Learned estimates of DFT results

Ba5W4O15 in R-3m by ML-r2SCAN+rVV10 => enthalpy of formation -2.83 eV atom⁻¹